Estimated by a model fitted to DFT

zinc-blende GaP (F-43m), Ag on Ga's site next to In on Ga's site
functional: ML-estimated HSE06 hybrid DFT
pairing energy (Fermi level in the middle of the gap, positive if bound): -0.01 eV

monoclinic gallia, Sn(Ga)-Li(i) pair
functional: ML-estimated HSE06 hybrid DFT
remark: shallow levels aren't counted
(2+/0) defect level above the top of the valence band: 4.13 eV